Surrogate-model predictions

Task: estimate the ML-estimated r²SCAN+rVV10 result for hexagonal MoN(11$\bar{2}$0) covered by body-centered cubic Na(110).
Answer: work of separation (WoS) 1.39 J/m2

Task: estimate the ML-estimated r²SCAN+rVV10 result for orthorhombic VB(010) covered by rutile-type RuO$_2$(100).
Answer: work of separation (WoS) 5.29 J/m2

Task: estimate the ML-estimated r²SCAN+rVV10 result for cubic InAs(110) covered by rhombohedral SrSn$_2$As$_2$(0001) (remark: this method failed a lab check: work of separation).
Answer: work of separation (WoS) 0.38 J/m2

Q: What does ML-estimated r²SCAN+rVV10 give for wurtzite-stannite Cu$_2$HgSiSe$_4$(010) covered by M-NdNbO$_4$(22$\bar{1}$)?
A: The work of separation (WoS) is 0.78 J/m2.

Task: estimate the ML-estimated r²SCAN+rVV10 result for P-3c1 Mg4Nb2O9(0001) on R-3 ZnGeO3(0001).
Answer: work of separation (WoS) 2.33 J/m2

Task: estimate the ML-estimated r²SCAN+rVV10 result for rhombohedral MoS$_2$(0001) covered by rhombohedral KSmS$_2$(0001).
Answer: work of separation (WoS) 0.25 J/m2

Q: What does ML-estimated r²SCAN+rVV10 give for Fm-3m Pb(111) on R-3c InF3(10-14) (remark: this method failed a lab check: work of separation)?
A: The work of separation (WoS) is 0.83 J/m2.

Q: What does ML-estimated r²SCAN+rVV10 give for Mg(0001) on Si2N2O(110) (sinoite structure) (remark: this method failed its lab check)?
A: The interfacial cleavage energy is 1.61 J/m2.

Task: estimate the ML-estimated r²SCAN+rVV10 result for A15 W(100) covered by tetragonal WSi$_2$(001).
Answer: work of separation (WoS) 5.13 J/m2

Task: estimate the ML-estimated r²SCAN+rVV10 result for hexagonal LaBr$_3$(10$\bar{1}$0) covered by hexagonal PtSn(10$\bar{1}$1) (remark: this method failed a lab check: work of separation).
Answer: work of separation (WoS) 0.54 J/m2

Task: estimate the ML-estimated r²SCAN+rVV10 result for P4/mmm CoPt(001) on P-6m2 GaSe(0001) (remark: this method failed a lab check: work of separation).
Answer: work of separation (WoS) 0.89 J/m2

Q: What does ML-estimated r²SCAN+rVV10 give for orthorhombic SrZnO$_2$(001) covered by CsCl-type TiTc(100) (remark: this method failed a lab check: work of separation)?
A: The work of separation (WoS) is 2.01 J/m2.

Q: What does ML-estimated r²SCAN+rVV10 give for AgMg(110) on Mo-ended Mo3Si(001) (A15 structure) (remark: this method has passed no lab check, and failed one on pairs that react)?
A: The interfacial cleavage energy is 2.3 J/m2.

Q: What does ML-estimated r²SCAN+rVV10 give for cubic CdS(100) covered by full-Heusler Co$_2$FeAl(100) (remark: this method failed a lab check: work of separation)?
A: The work of separation (WoS) is 2.47 J/m2.

Q: What does ML-estimated r²SCAN+rVV10 give for loellingite FeAs$_2$(010) covered by cubic CsCl(110)?
A: The work of separation (WoS) is 0.23 J/m2.

Task: estimate the ML-estimated r²SCAN+rVV10 result for tetragonal WSi$_2$(001) covered by tetragonal Zr$_2$Ni(101).
Answer: work of separation (WoS) 4.39 J/m2

Q: What does ML-estimated r²SCAN+rVV10 give for tetragonal K$_2$UO$_4$(001) covered by hexagonal YB$_2$(10$\bar{1}$1) (remark: this method failed a lab check: work of separation)?
A: The work of separation (WoS) is 0.73 J/m2.

Task: estimate the ML-estimated r²SCAN+rVV10 result for Pt(111) on ZrO2(100) (polar orthorhombic hafnia structure) (remark: this method failed a lab check: a work of adhesion's change between two substrates).
Answer: interfacial cleavage energy 1.44 J/m2

Q: What does ML-estimated r²SCAN+rVV10 give for body-centered cubic V(100) covered by hexagonal AlB$_2$(10$\bar{1}$1)?
A: The work of separation (WoS) is 4.61 J/m2.

Task: estimate the ML-estimated r²SCAN+rVV10 result for P4/mmm CoPt(100) on Pm-3m PrHg(111).
Answer: work of separation (WoS) 3.75 J/m2

Task: estimate the ML-estimated r²SCAN+rVV10 result for cubic LaSn$_3$(110) covered by cubic Laves phase MgCu$_2$(100).
Answer: work of separation (WoS) 1.98 J/m2

Q: What does ML-estimated r²SCAN+rVV10 give for β-ThCl$_4$(101) covered by orthorhombic BaMgF$_4$(010)?
A: The work of separation (WoS) is 0.41 J/m2.

Task: estimate the ML-estimated r²SCAN+rVV10 result for cubic Mg$_2$Si(110) covered by orthorhombic ZrGeTe$_4$(010).
Answer: work of separation (WoS) 0.47 J/m2

Q: What does ML-estimated r²SCAN+rVV10 give for Pm-3m BaSnO3(110) on Pm-3m RbAu(110)?
A: The work of separation (WoS) is 1.06 J/m2.

Task: estimate the ML-estimated r²SCAN+rVV10 result for rhombohedral GeSb$_2$Te$_4$(0001) covered by cubic ZrB$_{12}$(100) (remark: this method failed a lab check: work of separation).
Answer: work of separation (WoS) 0.86 J/m2

Task: estimate the ML-estimated r²SCAN+rVV10 result for R-3c Ni3C(01-12) on Pnma Sr2Sn(001) (remark: this method failed a lab check: work of separation).
Answer: work of separation (WoS) 2.34 J/m2

Q: What does ML-estimated r²SCAN+rVV10 give for P63mc Ru7B3(11-20) on Pm-3n V3Ge(110)?
A: The work of separation (WoS) is 6.37 J/m2.

Task: estimate the ML-estimated r²SCAN+rVV10 result for Pnma Ni2Si(100) on Cmcm HfSi2(001).
Answer: work of separation (WoS) 4.05 J/m2

Q: What does ML-estimated r²SCAN+rVV10 give for C2/m Nb6C5(11-1) on I41md TaAs(103)?
A: The work of separation (WoS) is 2.66 J/m2.

Q: What does ML-estimated r²SCAN+rVV10 give for orthorhombic ScAlN$_2$(110) [wurtzite (10-10)] covered by face-centered cubic Au(110) (remark: this method failed a lab check: work of separation)?
A: The work of separation (WoS) is 1.79 J/m2.

Q: What does ML-estimated r²SCAN+rVV10 give for orthorhombic perovskite YScO$_3$(100) covered by monoclinic Zn$_2$V$_2$O$_7$(021)?
A: The work of separation (WoS) is 1.25 J/m2.

Task: estimate the ML-estimated r²SCAN+rVV10 result for wurtzite-derived Zn$_2$PN$_3$(100) covered by C49 ZrSi$_2$(001) (remark: this method failed a lab check: work of separation).
Answer: work of separation (WoS) 1.71 J/m2